Surrogate-model predictions

monoclinic HfO2, niobium replacing a hafnium atom paired with interstitial chromium
functional: ML-HSE06
remark: shallow levels aren't counted
E(0/-1) − E_VBM: 4.44 eV